| Compound | Symmetry | System | Functional | Remark | Result |
|---|---|---|---|---|---|
| Cu2 Si1 | C2/m | (131) surface plane | ML-r2SCAN | - | work function φ 4.77 eV |
| Ca3 Hf1 N6 Zr2 | C2/m | Y dopant on a Ca site | ML-HSE06 | further charges may be stable | E(+/0) - E_VBM 1.36 eV |
| hexagonal Hf(10-11)/tetragonal Nd2O2Te(103) interface | - | - | ML-r2SCAN+rVV10 with HSE06 band edges | this method failed a lab check; 4f levels left out | Schottky barrier height for electrons 0.32 eV |
| PtS2 monolayer in contact with Fe(100) | - | - | ML-r2SCAN+rVV10 | - | ideal work of separation (unrelaxed) 3.29 J/m² |
| NaBr·H2O | Cmcm | diffusion of interstitial Na, ion charge: 1, path: the easiest | ML-HSE06 on a learned potential's paths | - | migration energy ΔE_m 0.21 eV |
| palmierite-type Sr3V2O8(01-12) on an orthorhombic YAlO3(001) substrate | - | - | ML-r2SCAN+rVV10 with HSE06 band edges | - | ΔE_v (Sr3V2O8 relative to YAlO3) -0.66 eV |
| amorphous Si55Mg32Na13 oxide | - | - | ML-r2SCAN | a learned potential made the glass | ε(0) 6.27 |
| C28H46Ni | P-1 | - | ML-r2SCAN+rVV10 | - | estimated energy gap 1.76 eV |